Approximate values from a learned model (not simulated directly).

According to ML-HSE06 + spin-orbit coupling, the Zn0.5625Cd0.4375S0.25Te0.75/MgS0.25Se0.4375Te0.3125 heterojunction, strained to ZnTe (001) has a predicted energy gap of MgS0.25Se0.4375Te0.3125 of 2.92 eV.